compound, symmetry, case, theory, remark, midgap formation energy [eV]
ZnGa2SiAs4, R-3, "interstitial H, in the growth that favours it most", ML-r²SCAN with HSE06 band edges, further charges may be stable, 1.75